Machine-learning estimates, not calculations

P42/mnm CoGa3(001) on Fm-3m Pd(100) was studied in estimated r2SCAN+rVV10, where its work of separation W_sep equals 4.47 J m⁻².
Within estimated r2SCAN+rVV10, Im-3m V(110) on I-42d AgAlTe2(103) (remark: this method failed a lab check: work of separation) is found to have a work of separation W_sep of 2.37 J m⁻².
I-4 Cu2ZnSnSe4(100) on Fm-3m CeO2(110) was studied in estimated r2SCAN+rVV10, where its work of separation W_sep equals 0.35 J m⁻².
ZrSe2 (0001) (P-3m1) on a Cu2ZnGeSe4 (101) (I-42m) substrate was studied in estimated r2SCAN+rVV10, where its work of separation W_sep equals 0.21 J m⁻².
Within estimated r2SCAN+rVV10, Pd7Se4 (010) (P2_12_12) on a TiSi2 (010) (Cmcm) substrate is found to have a work of separation W_sep of 3.35 J m⁻².
Within estimated r2SCAN+rVV10, Dy (0001) (P6_3/mmc) on a PrH2 (110) (Fm-3m) substrate is found to have a work of separation W_sep of 1.88 J m⁻².
Within estimated r2SCAN+rVV10, F-43m AlAs(110) on Pbam Bi2Al4O9(010) is found to have a work of separation W_sep of 0.79 J m⁻².
Pnma Pt3Ge2(100) on P21/m TiS3(001) was studied in estimated r2SCAN+rVV10 (remark: this method failed a lab check: work of separation), where its work of separation W_sep equals 1.24 J m⁻².
CuAu (101) on TaN-ended ε-Fe2N-structured Ta2N (11−21) was studied in estimated r2SCAN+rVV10 (remark: this method has passed no lab check, and failed one on pairs that react), where its work of separation W_sep equals 3.14 J m⁻².
Pt6Si5 (001) (P2_1/m) on a Ba2BiSbO6 (10-14) (R-3) substrate was studied in estimated r2SCAN+rVV10 (remark: this method failed a lab check: work of separation), where its work of separation W_sep equals 1.61 J m⁻².
NdSe (100) (Fm-3m) on a CaO (100) (Fm-3m) substrate was studied in estimated r2SCAN+rVV10 (remark: this method failed a lab check: work of separation), where its work of separation W_sep equals 0.63 J m⁻².
YPt2 (110) (Fd-3m) on a HfIr3 (100) (Pm-3m) substrate was studied in estimated r2SCAN+rVV10, where its work of separation W_sep equals 4.04 J m⁻².
CdS (10-10) (P6_3mc) on a SrGd2O4 (100) (Pnma) substrate was studied in estimated r2SCAN+rVV10, where its work of separation W_sep equals 0.64 J m⁻².
Im-3m Fe(110) on P4/nmm ZrSiS(001) was studied in estimated r2SCAN+rVV10, where its work of separation W_sep equals 1.92 J m⁻².
Fm-3m YP(100) on Fdd2 Sr3P4(110) was studied in estimated r2SCAN+rVV10 (remark: this method failed a lab check: work of separation), where its work of separation W_sep equals 0.77 J m⁻².
Within estimated r2SCAN+rVV10, Ta(110) on NiSi(111) (MnP structure) (remark: this method has passed no lab check, and failed one on pairs that react) is found to have a work of separation W_sep of 4.45 J m⁻².
NbO (100) (Pm-3m) on an AlO2H (100) (Pnma) substrate was studied in estimated r2SCAN+rVV10 (remark: this method failed a lab check: work of separation), where its work of separation W_sep equals 1.09 J m⁻².
ZnGa2O4 (100) (Fd-3m) on a Cu2CdGeSe4 (001) (I-42m) substrate was studied in estimated r2SCAN+rVV10, where its work of separation W_sep equals 0.96 J m⁻².
Ti (10-10) (P6_3/mmc) on a NbO (100) (Pm-3m) substrate was studied in estimated r2SCAN+rVV10, where its work of separation W_sep equals 4.4 J m⁻².
TiB (101) (Pnma) on a HfGe2 (010) (Cmcm) substrate was studied in estimated r2SCAN+rVV10, where its work of separation W_sep equals 3.94 J m⁻².
SrN2O6 (110) (Pa-3) on a Ba2TiO4 (10-1) (P2_1/c) substrate was studied in estimated r2SCAN+rVV10, where its work of separation W_sep equals 0.81 J m⁻².
Within estimated r2SCAN+rVV10, Co2Al9 (101) (P2_1/c) on a PtSe2 (0001) (P-3m1) substrate is found to have a work of separation W_sep of 1.32 J m⁻².
Within estimated r2SCAN+rVV10, Ba(110) on Zr-ended Zr2SnC(0001) (211 MAX structure) (remark: this method has passed no lab check, and failed one on pairs that react) is found to have a work of separation W_sep of 1.59 J m⁻².
Fe3C (010) (Pnma) on a CoSn (0001) (P6/mmm) substrate was studied in estimated r2SCAN+rVV10, where its work of separation W_sep equals 4.65 J m⁻².